A fitted model's guesses for real and hypothetical materials (not first-principles results):

interface of In₀.₁₂₅Al₀.₈₁₂₅Ga₀.₀₆₂₅As with In₀.₈₁₂₅Al₀.₁₈₇₅As₀.₆₂₅Sb₀.₃₇₅, strained to In₀.₆₂₅Al₀.₃₇₅As (001) | ML-HSE06+SOC (remark: this method failed a lab check) | band offset VBM(In₀.₁₂₅Al₀.₈₁₂₅Ga₀.₀₆₂₅As) − VBM(In₀.₈₁₂₅Al₀.₁₈₇₅As₀.₆₂₅Sb₀.₃₇₅) -0.7 eV
interface of InP with AlAsSb (Sb content 50%), strained to InAs (001) | ML-HSE06+SOC (remark: this method failed a lab check) | band offset VBM(InP) − VBM(AlAs₀.₅Sb₀.₅) -0.3 eV
Ge/In0.25Al0.75As0.125Sb0.875 on InAs(001) | ML-HSE06+SOC (remark: this method failed a lab check) | band offset VBM(Ge) − VBM(In₀.₂₅Al₀.₇₅As₀.₁₂₅Sb₀.₈₇₅) 0.5 eV
interface of GaPSb (Sb content 75%) with Al₀.₃₁₂₅Ga₀.₆₈₇₅As₀.₅₆₂₅Sb₀.₄₃₇₅, strained to GaSb (001) | ML-HSE06+SOC (remark: this method failed a lab check) | band offset VBM(GaP₀.₂₅Sb₀.₇₅) − VBM(Al₀.₃₁₂₅Ga₀.₆₈₇₅As₀.₅₆₂₅Sb₀.₄₃₇₅) 0.2 eV
interface of Al₀.₆₈₇₅Ga₀.₃₁₂₅As₀.₉₃₇₅Sb₀.₀₆₂₅ with AlGaAs (Al content 6.25%), strained to In₀.₃₁₂₅Al₀.₆₈₇₅P (001) | ML-HSE06+SOC (remark: this method failed a lab check) | band offset VBM(Al₀.₆₈₇₅Ga₀.₃₁₂₅As₀.₉₃₇₅Sb₀.₀₆₂₅) − VBM(Al₀.₀₆₂₅Ga₀.₉₃₇₅As) -0.2 eV
interface of Cd₀.₆₂₅Mg₀.₃₇₅S₀.₅Se₀.₅ with AlGaAs (Al content 68.75%), strained to ZnTe (001) | ML-HSE06+SOC (remark: this method failed a lab check) | band offset VBM(Cd₀.₆₂₅Mg₀.₃₇₅S₀.₅Se₀.₅) − VBM(Al₀.₆₈₇₅Ga₀.₃₁₂₅As) -1.3 eV
interface of CdZnO (Cd content 12.5%) with GaN, strained to Al₀.₁₈₇₅Ga₀.₈₁₂₅N (10−10) | ML-HSE06+SOC (remark: this method failed a lab check) | band offset VBM(Cd₀.₁₂₅Zn₀.₈₇₅O) − VBM(GaN) 0.2 eV
interface of Zn₀.₇₅Cd₀.₂₅Se₀.₆₂₅Te₀.₃₇₅ with Hg₀.₃₇₅Zn₀.₆₂₅Se₀.₄₃₇₅Te₀.₅₆₂₅, strained to CdS₀.₅₆₂₅Te₀.₄₃₇₅ (001) | ML-HSE06+SOC (remark: this method failed a lab check) | band offset VBM(Zn₀.₇₅Cd₀.₂₅Se₀.₆₂₅Te₀.₃₇₅) − VBM(Hg₀.₃₇₅Zn₀.₆₂₅Se₀.₄₃₇₅Te₀.₅₆₂₅) -0.2 eV
In0.25Al0.125Ga0.625As/Al0.4375Ga0.5625As0.9375Sb0.0625 on GaAs(001) | ML-HSE06+SOC (remark: this method failed a lab check) | band offset VBM(In₀.₂₅Al₀.₁₂₅Ga₀.₆₂₅As) − VBM(Al₀.₄₃₇₅Ga₀.₅₆₂₅As₀.₉₃₇₅Sb₀.₀₆₂₅) 0.1 eV
interface of InGaAs (In content 37.5%) with ZnSe, strained to GaAs (001) | ML-HSE06+SOC (remark: this method failed a lab check) | band offset VBM(In₀.₃₇₅Ga₀.₆₂₅As) − VBM(ZnSe) 1.1 eV
interface of AlGaAs (Al content 18.75%) with Al₀.₆₂₅Ga₀.₃₇₅As₀.₇₅P₀.₂₅, strained to GaAs (001) | ML-HSE06+SOC (remark: this method failed a lab check) | band offset VBM(Al₀.₁₈₇₅Ga₀.₈₁₂₅As) − VBM(Al₀.₆₂₅Ga₀.₃₇₅As₀.₇₅P₀.₂₅) 0.3 eV
interface of GaAsSb (Sb content 93.75%) with In₀.₇₅Al₀.₂₅As₀.₈₇₅P₀.₁₂₅, strained to GaSb (001) | ML-HSE06+SOC (remark: this method failed a lab check) | band offset VBM(GaAs₀.₀₆₂₅Sb₀.₉₃₇₅) − VBM(In₀.₇₅Al₀.₂₅As₀.₈₇₅P₀.₁₂₅) 0.6 eV